Rough figures, taken from calculations and perturbed at random.

As for monolayer MoTe2 on 1T-TaS2, the unrelaxed separation energy per unit area with approximate r2SCAN+rVV10 comes out at 0.1 J/m2.
For Au(110)/1L TiS3, the unrelaxed separation energy per unit area expected from approximate r2SCAN+rVV10 is 0.9 J/m2.
The unrelaxed separation energy per unit area for PtTe2/1L WS2, according to approximate r2SCAN+rVV10, is about 0.55 J/m2.
Note that the approximate r2SCAN meta-GGA unrelaxed interfacial separation energy per unit area for TiW on amorphous ZrO2 (remark: a learned potential made the glass) is about 3.94 J/m2.
Our approximate r2SCAN meta-GGA estimate of the unrelaxed interfacial separation energy per unit area for crystalline Zr3AlN4 on amorphous Al2O3 with 2 O/nm² between them (remark: a learned potential made the glass) is about 3.7 J/m2.
System: Ni(111)/1L ZrS3 (remark: the sheet didn't stay whole); functional: approximate r2SCAN+rVV10; unrelaxed separation energy per unit area: 2.57 J/m2.
Q: What is the approximate r2SCAN+rVV10 unrelaxed separation energy per unit area for Pd(111)/1L arsenene? A: 2.03 J/m2.
Within approximate r2SCAN+rVV10, the unrelaxed separation energy per unit area for Bi(0001)/1L phosphorene comes to 0.19 J/m2.
When largely disordered Hf3Cu on amorphous Al2O3 with 2 O/nm² between them (remark: a learned potential made the glass) is treated with approximate r2SCAN meta-GGA, the unrelaxed interfacial separation energy per unit area is 3.51 J/m2.
The approximate r2SCAN meta-GGA result for the unrelaxed interfacial separation energy per unit area of an In/SiO2 gate stack (remark: a learned potential made the glass) is about 0.25 J/m2.
The approximate r2SCAN meta-GGA number for the unrelaxed interfacial separation energy per unit area of a crystalline TaW/HfO2 gate stack, interfacial oxygen 2 nm⁻² (remark: a learned potential made the glass) is 3.9 J/m2.
The table lists the approximate r2SCAN meta-GGA unrelaxed interfacial separation energy per unit area for crystalline OsTa on amorphous Al2O3 with 2 O/nm² between them (remark: a learned potential made the glass) as 3.4 J/m2.
Next is TiTe2/1L HfSe2, where approximate r2SCAN+rVV10 puts the unrelaxed separation energy per unit area at about 0.26 J/m2.
For the unrelaxed interfacial separation energy per unit area of a W3Hf/Al2O3 gate stack (remark: a learned potential made the glass), approximate r2SCAN meta-GGA yields about 3.14 J/m2.
Result for crystalline VWN2 on amorphous HfSiO4 with 7 O/nm² between them (remark: a learned potential made the glass), approximate r2SCAN meta-GGA level, unrelaxed interfacial separation energy per unit area: about 2.46 J/m2.
Within the approximate r2SCAN meta-GGA approximation, the unrelaxed interfacial separation energy per unit area for a crystalline Cr3Ni/Al2O3 gate stack, interfacial oxygen 7 nm⁻² (remark: a learned potential made the glass) takes the value 2.02 J/m2.
With the approximate r2SCAN+rVV10 functional, the unrelaxed separation energy per unit area for monolayer MoSSe (S side down) on Rh(100) works out to about 2.23 J/m2.
This section concerns an Al3Ta/Al2O3 gate stack (remark: a learned potential made the glass), whose unrelaxed interfacial separation energy per unit area in approximate r2SCAN meta-GGA is about 1.7 J/m2.
